Surrogate-model predictions

wurtzite BeO [P63mc], Mo on Be's site next to a vacancy of Be
functional: ML-hybrid DFT (HSE06)
remark: shallow levels aren't counted
acceptor ionization energy (-1/0): 5.26 eV

zircon-type hafnium silicate, silver hopping between interstitial positions, charge state -1
functional: ML-hybrid DFT (HSE06)
migration barrier: 0.27 eV

4H-silicon carbide [P63mc], phosphorus substitutional on silicon adjacent to a carbon vacancy
functional: estimated hybrid DFT (HSE06)
complex binding energy for P_Si⁺¹ + V_C⁺¹ ⇌ (P_Si–V_C)⁺² (positive means attraction): 0.36 eV

low quartz (silica), carbon substitutional on oxygen adjacent to a silicon vacancy
functional: ML-predicted hybrid DFT (HSE06)
complex binding energy for E_F at the CBM (positive means attraction): -3.27 eV

argutite (germanium dioxide), carbon substitutional on germanium adjacent to a cadmium substitutional on germanium
functional: ML-predicted hybrid DFT (HSE06)
remark: shallow levels aren't counted
acceptor ionization energy (-1/0): 1 eV

ZnTe (zinc telluride), nickel substitutional on zinc adjacent to a tin substitutional on zinc
functional: estimated hybrid DFT (HSE06)
remark: shallow levels aren't counted
(+1/+2) defect level below the bottom of the conduction band: 1.54 eV

zinc-blende SiGe [F-43m], K on Ge's site next to interstitial O, an ordered alloy
functional: estimated hybrid DFT (HSE06)
remark: shallow levels aren't counted
(-1/0) defect level below the bottom of the conduction band: 0.6 eV

monoclinic ZrO2 [P21/c], Al on Zr's site next to interstitial Li
functional: ML-hybrid DFT (HSE06)
complex binding energy for neutral pair from neutral constituents (positive means attraction): 5.15 eV

beta-silicon nitride, germanium substitutional on silicon adjacent to the nitrogen self-interstitial
functional: surrogate hybrid DFT (HSE06)
remark: shallow levels aren't counted
(-3/-1) defect level above the top of the valence band: 4.06 eV

c-boron nitride, beryllium substitutional on boron adjacent to a phosphorus substitutional on nitrogen
functional: ML-hybrid DFT (HSE06)
remark: shallow levels aren't counted
(0/+1) defect level above the top of the valence band: 1.08 eV

bixbyite yttrium oxide, carbon substitutional on oxygen adjacent to a nickel interstitial defect
functional: ML-predicted hybrid DFT (HSE06)
remark: shallow levels aren't counted
acceptor ionization energy (-1/0): 3.69 eV

zircon-type ZrSiO4, lutetium hopping between interstitial positions, charge state +3
functional: estimated DFT (r2SCAN)
migration barrier: 1.27 eV

wurtzite ZnO [P63mc], Hf on Zn's site next to Ni on Zn's site
functional: surrogate hybrid DFT (HSE06)
complex binding energy for E_F at midgap (positive means attraction): -0.04 eV

beta-Ga2O3 [C2/m], Zn on Ga's site next to interstitial O
functional: surrogate hybrid DFT (HSE06)
complex binding energy for Zn_Ga⁰ + O_i⁺¹ ⇌ (Zn_Ga–O_i)⁺¹ (positive means attraction): 0.64 eV

rutile titanium dioxide, zirconium hopping between interstitial positions, charge state +2
functional: estimated DFT (r2SCAN)
migration barrier: 1.71 eV

HfO2 [Pca21], In on Hf's site next to Li on Hf's site
functional: estimated hybrid DFT (HSE06)
complex binding energy for In_Hf⁻¹ + Li_Hf⁰ ⇌ (In_Hf–Li_Hf)⁻¹ (positive means attraction): 0.55 eV